A fitted model's guesses for real and hypothetical materials (not calculations)

SrPb5Cu2S7 in P-1, #2 / ML-r2SCANh / predicted band gap 1.65 eV
Mo(110) coating on WO3(010) / ML-r2SCAN+rVV10 with HSE06 band edges / electron barrier height -0.13 eV
ML BiOBr in contact with Pb(111) / ML-r2SCAN+rVV10 / unrelaxed work of separation W_sep 0.31 J m⁻²
tetragonal TaO2(110)/orthorhombic Ru5Si3(100) / ML-r2SCAN+rVV10 (remark: this method failed a lab check) / W_sep 2.34 J m⁻²
orthorhombic NiSi(001) on trigonal Ge2As2Te5(0001) / ML-r2SCAN+rVV10 with HSE06 band edges (remark: this method failed a lab check) / electron barrier height 0.00 eV
hexagonal AlN(0001)B/orthorhombic Zn2SnO4(001) [spinel (100)] interface / ML-r2SCAN+rVV10 with HSE06 band edges / VBO (AlN relative to Zn2SnO4) 0.42 eV
Rb10Pa2Se3I18Br12 in P1, #1 / ML-r2SCAN+rVV10 / CBM effective mass 15.8 m_e
GaN/In0.0625Al0.25Ga0.6875N heterojunction, coherently strained to (10−10)-oriented Al0.75Ga0.25N / ML-HSE06 + SOC (remark: this method failed a lab check) / VBO (GaN relative to In0.0625Al0.25Ga0.6875N) 0.10 eV
Ge5Ti3N in P6_3/mcm, #193, (21-32) facet / ML-r2SCAN meta-GGA / workfunction 4.32 eV
CaAgTe2 in I4/mmm, #139 / ML-r2SCAN+rVV10 / predicted band gap 0.00 eV
Hf in P6_3/mmc, #194, Rh in dilute solid solution / ML-r2SCAN meta-GGA / solution energy relative to the elemental solute -0.20 eV
a-HfO2 with a CoLa metal gate / ML-r2SCAN meta-GGA (remark: a learned potential made the glass; this method failed a lab check) / EWF 3.30 eV